- a-Fe-B-Cu (24 at.% B and 5 at.% Cu, balance Fe): ML-DFT-r2SCAN (remark: a learned potential made the glass) density 7.34 g/cm³
- melt-quenched amorphous boron silicon zirconium oxide (Si/(B+Si+Zr) = 0.29, Zr/(B+Si+Zr) = 0.17): ML-r2SCAN+rVV10 (remark: a learned potential made the glass) density 2.61 g/cm³
- melt-quenched amorphous NbS: ML-r2SCAN+rVV10 (remark: a learned potential made the glass) density 5.86 g/cm³
- melt-quenched amorphous Zr-Te-O (cation ratio Zr:Te = 93:7): ML-r2SCAN+rVV10 (remark: a learned potential made the glass) density 5.52 g/cm³
- melt-quenched amorphous hafnium aluminum silicon oxide (Al/(Hf+Al+Si) = 0.36, Si/(Hf+Al+Si) = 0.24): ML-r2SCAN+rVV10 (remark: a learned potential made the glass) density 5.70 g/cm³
- amorphous Si51Al49 oxynitride with 44% N: ML-r2SCAN+rVV10 (remark: a learned potential made the glass) density 2.95 g/cm³
- melt-quenched amorphous Te-In-Ga (6 at.% In and 5 at.% Ga, balance Te): ML-r2SCAN+rVV10 (remark: a learned potential made the glass) density 5.71 g/cm³
- melt-quenched amorphous zinc magnesium aluminum oxide (Mg/(Zn+Mg+Al) = 0.2, Al/(Zn+Mg+Al) = 0.09): ML-r2SCAN+rVV10 (remark: a learned potential made the glass) density 4.75 g/cm³